formula	symmetry	functional	remark	result
Nb$_{2}$Se$_{3}$(10$\bar{1}$)/rhombohedral copper aluminum oxide (01$\bar{1}$2)	-	ML-r²SCAN+rVV10 with HSE06 band edges	this method failed a lab check	Schottky barrier height for electrons 2.18 eV
rhombohedral Y$_{3}$TlO$_{6}$	R$\bar{3}$	ML-r2SCAN meta-GGA	-	formation energy per atom -3.08 eV atom⁻¹
monoclinic C$_{4}$H$_{12}$CoN$_{2}$O$_{6}$S$_{2}$	P2$_{1}$/c	ML-HSE06 hybrid DFT	-	estimated band gap 4.80 eV
crystalline Nb$_{3}$WC$_{4}$/a-HfO$_{2}$, with 4.5 interfacial O atoms per nm²	-	ML-r2SCAN meta-GGA	a learned potential made the glass	W$_{sep}$ (unrelaxed) 2.86 J/m²